Surrogate-model predictions

According to ML-predicted r2SCAN, migration of interstitial S in AlAs (space group F-43m) (zinc-blende, charge -2) has an energy barrier for diffusion (excluding formation) of 1.32 eV.